In place of calculations or measurements, all entries below give a machine-learned model's estimate of what the named method would yield. Some random noise has been added.

Note on one gold atom in an interstitial position at the interface between Ta0.7Ga0.3O2.2 and silicon(100) (remark: an idealized interface; a learned potential made the glass): best-site segregation energy (interface minus semiconductor interior) with ML-predicted r2SCAN is -1.09 eV.
For reference, the ML-predicted r2SCAN interface segregation energy for vanadium digermanide on SiGe(100) with substitutional indium at the interface (remark: an idealized interface) is -1.01 eV.
The table lists the ML-predicted r2SCAN segregation energy for nickel at an interstitial site where Ho2Si2O7 meets silicon(100) (remark: an idealized interface; a learned potential made the glass) as -0.9 eV.
At the ML-predicted r2SCAN level, the minimum segregation energy (interface minus semiconductor interior, at the most favourable site) for an extra sulfur atom between lattice sites located at the silicon(100)/Hf5Ge3 boundary (remark: an idealized interface) is -2.96 eV.
ML-predicted r2SCAN predicts the segregation energy per dopant atom for a single carbon interstitial located at the germanium(100)/gallium oxide boundary (remark: an idealized interface; a learned potential made the glass) to be about -1.99 eV.
Based on ML-predicted r2SCAN, the segregation energy (final minus initial energy as the dopant leaves the semiconductor interior for the best interface site) for one nitrogen atom in place of a host Si atom at the europium disilicide (ThSi2 type)/SiGe(100) interface (remark: an idealized interface) is estimated at -1.00 eV.
The entry for the cobalt disilicide (fluorite type)/germanium(111) interface with the Mn_i defect (remark: an idealized interface) records the ML-predicted r2SCAN energy of segregation (dopant at the optimal interface site minus dopant in the semiconductor) as about -3.28 eV.
Our ML-predicted r2SCAN estimate of the interfacial dopant segregation energy for one bismuth atom in place of a host Si atom sitting between the LaZn4 (relaxed from COD 2018489) film and the silicon(100) surface (remark: an idealized interface) is -1.8 eV.
[ML-predicted r2SCAN] The interfacial dopant segregation energy for sulfur on the Si sublattice where copper meets silicon(110) (remark: an idealized interface) is -1.50 eV.
The interface segregation energy (lowest-energy interface site minus semiconductor bulk site) that ML-predicted r2SCAN assigns to one nickel atom in an interstitial position at the plane of contact between yttrium zirconate and Si3Ge(001) (remark: an idealized interface; a learned potential made the glass) is 0.1 eV.
If ML-predicted r2SCAN is used for bismuth substituting for Ge where dinickel boride (relaxed from COD 1511265) meets germanium(111) (remark: an idealized interface), the resulting interface segregation energy (lowest-energy interface site minus semiconductor bulk site) is about -0.8 eV.
Modelling an extra copper atom between lattice sites at the interface of silicon(110) with an overlayer of YGe (remark: an idealized interface) with ML-predicted r2SCAN, one finds that the segregation energy (minimum dopant energy over interface sites minus its energy within the semiconductor) is about -1.76 eV.
